Surrogate-model predictions

ThP (100) (Fm-3m) on top of LaRh2 (100) (Fd-3m) by ML-estimated r²SCAN+rVV10 => ideal work of separation 2.65 J m-2
Ta (110) (Im-3m) on top of SrPd2 (110) (Fd-3m) by ML-estimated r²SCAN+rVV10 => ideal work of separation 3.47 J m-2
Nb (111) (Im-3m) on top of Al (110) (Fm-3m) by ML-estimated r²SCAN+rVV10 => ideal work of separation 4.32 J m-2
SrMg2As2 (0001) (P-3m1) on top of CeO2 (111) (Fm-3m) by ML-estimated r²SCAN+rVV10 => ideal work of separation 1.03 J m-2
LaCrO3 (001) (Pnma) on top of GaAs (110) (F-43m) by ML-estimated r²SCAN+rVV10 => ideal work of separation 1.59 J m-2
Hf (0001)–SrO-terminated cubic perovskite-type SrTiO3 (001) interface by ML-estimated r²SCAN+rVV10 (remark: this method failed a lab check: a work of adhesion's change between two substrates) => ideal work of separation 1.53 J m-2
YGe (111) (Cmcm) on top of Ni2Si (100) (Pnma) by ML-estimated r²SCAN+rVV10 => ideal work of separation 2.92 J m-2
Cu (100) (Fm-3m) on top of CdZnTe2 (001) (P-4m2) [zincblende (100)] by ML-estimated r²SCAN+rVV10 (remark: this method failed a lab check: work of separation) => ideal work of separation 1.19 J m-2
P-6m2 LiPd(10-10) on Fd-3m Ge(100) by ML-estimated r²SCAN+rVV10 (remark: this method failed a lab check: work of separation) => ideal work of separation 3.07 J m-2
Cu (111) (Fm-3m) on top of V3B2 (100) (P4/mbm) by ML-estimated r²SCAN+rVV10 => ideal work of separation 4.09 J m-2
As (0001) (R-3m) on top of Bi2O2S (011) (Pnnm) by ML-estimated r²SCAN+rVV10 (remark: this method failed a lab check: work of separation) => ideal work of separation 0.35 J m-2
WC (11-20) (P-6m2) on top of MoO2 (101) (P4_2/mnm) by ML-estimated r²SCAN+rVV10 => ideal work of separation 3.99 J m-2
Cmc21 WP2(021) on Fm-3m SrSe(100) by ML-estimated r²SCAN+rVV10 (remark: this method failed a lab check: work of separation) => ideal work of separation 0.56 J m-2
Hf5Si3 (10-10) (P6_3/mcm) on top of W (110) (Im-3m) by ML-estimated r²SCAN+rVV10 => ideal work of separation 5.54 J m-2
AgInS2 (110) (I-42d) on top of ZnSnAs2 (110) (I-42d) by ML-estimated r²SCAN+rVV10 => ideal work of separation 1.3 J m-2
PaAs2 (001) (P4/nmm) on top of NbIr (101) (P4/mmm) by ML-estimated r²SCAN+rVV10 => ideal work of separation 2.91 J m-2
Ta2O5 (100) (C2/c) on top of CuAlO2 (11-20) (P6_3/mmc) by ML-estimated r²SCAN+rVV10 => ideal work of separation 1.51 J m-2
P4/mmm TiAlN2(110) [rock salt (100)] on Pnma SrNbO3(010) by ML-estimated r²SCAN+rVV10 => ideal work of separation 3.24 J m-2
NiAl (110)–ruthenium diboride-type OsB2 (110) interface by ML-estimated r²SCAN+rVV10 (remark: this method has passed no lab check, and failed one on pairs that react) => ideal work of separation 3.46 J m-2
SmRh (100) (Pm-3m) on top of VIr3 (100) (Pm-3m) by ML-estimated r²SCAN+rVV10 => ideal work of separation 5.14 J m-2
Fm-3m Au(111) on P-3m1 MgAl2C2(0001) by ML-estimated r²SCAN+rVV10 (remark: this method failed a lab check: work of separation) => ideal work of separation 1.74 J m-2
Pt2Si (100) (I4/mmm) on top of Dy (0001) (P6_3/mmc) by ML-estimated r²SCAN+rVV10 => ideal work of separation 4.15 J m-2
R-3m LiPb(11-20) on P42/mnm MoO2(100) by ML-estimated r²SCAN+rVV10 => ideal work of separation 1.4 J m-2
Ni2In3 (10-10) (P-3m1) on top of NiAl (110) (Pm-3m) by ML-estimated r²SCAN+rVV10 => ideal work of separation 2.42 J m-2